Rough figures, taken from calculations and perturbed at random

approximate HSE predicts that Cl on O's site next to Hf on Zr's site in monoclinic ZrO2 (space group P21/c) has a (0/-) acceptor level above the valence band of 4.95 eV.